Surrogate-model predictions

I-42m Ag2ZnSnS4(001) on F-43m ZnTe(100)
functional: estimated r2SCAN+rVV10
ideal work of separation (W_sep): 0.7 J/m2

cubic SrMg(100) deposited on tetragonal Ba₂SnO₄(001)
functional: estimated r2SCAN+rVV10
remark: this method failed a lab check: work of separation
ideal work of separation (W_sep): 1.38 J/m2

F-43m GaP(111)B on R-3m RbLaO2(0001)
functional: estimated r2SCAN+rVV10
ideal work of separation (W_sep): 0.63 J/m2

Au(001)/corundum-structured Al₂O₃(011̄2) interface
functional: estimated r2SCAN+rVV10
remark: this method failed a lab check: a work of adhesion's change between two substrates
separation work: 0.87 J/m2

hexagonal VB₂(101̄2) deposited on cubic LaS(100)
functional: estimated r2SCAN+rVV10
ideal work of separation (W_sep): 2.2 J/m2

Hf(0001)/TaN-ended Ta₂N(112̄1) interface
functional: estimated r2SCAN+rVV10
remark: this method has passed no lab check, and failed one on pairs that react
separation work: 4.55 J/m2

cubic TiIr₃(110) deposited on tetragonal Cu₂HgGeS₄(001)
functional: estimated r2SCAN+rVV10
remark: this method failed a lab check: work of separation
ideal work of separation (W_sep): 2.35 J/m2

P4132 Ta3Al2C(110) on Pm-3m TmAu(110)
functional: estimated r2SCAN+rVV10
ideal work of separation (W_sep): 3.07 J/m2

CuZn(110)/polar orthorhombic hafnia-structured ZrO₂(210) interface
functional: estimated r2SCAN+rVV10
remark: this method failed a lab check: a work of adhesion's change between two substrates
separation work: 0.99 J/m2

C2/m Ni3Sn4(100) on P42/nmc ZrO2(001)
functional: estimated r2SCAN+rVV10
remark: this method failed a lab check: work of separation
ideal work of separation (W_sep): 1.1 J/m2

hexagonal Hf₅Ge₃(101̄0) deposited on rutile-type RuO₂(100)
functional: estimated r2SCAN+rVV10
ideal work of separation (W_sep): 5.52 J/m2

t-ZrO₂(001) deposited on β-CdUO₄(010)
functional: estimated r2SCAN+rVV10
ideal work of separation (W_sep): 1.48 J/m2